Neural-network predictions.

Within ML-r2SCAN+rVV10 with HSE06 band edges, the Li2O(111)/TiN(001) interface is found to have an electron Schottky barrier of 3.31 eV.
the LaInO3(010)/Cu(111) interface was studied in ML-r2SCAN+rVV10 with HSE06 band edges, where its electron Schottky barrier equals 2.10 eV.
the PbWO4(001)/Ag(001) interface was studied in ML-r2SCAN+rVV10 with HSE06 band edges, where its electron Schottky barrier equals 1.09 eV.
the Sc2Si2O7(111)/AgMg(110) interface was studied in ML-r2SCAN+rVV10 with HSE06 band edges, where its electron Schottky barrier equals 1.51 eV.
Within ML-r2SCAN+rVV10 with HSE06 band edges, the BaO(001)/Mo(110) interface is found to have an electron Schottky barrier of 0.49 eV.
Within ML-r2SCAN+rVV10 with HSE06 band edges, the SnO2(110)/W(110) interface is found to have an electron Schottky barrier of -0.35 eV.
Fe(110) on KTaO3(110) (cubic perovskite structure) was studied in ML-r2SCAN+rVV10 with HSE06 band edges, where its electron Schottky barrier equals -0.33 eV.
CuPd(110) on MgWO4(−111) (wolframite structure) was studied in ML-r2SCAN+rVV10 with HSE06 band edges, where its electron Schottky barrier equals 1.07 eV.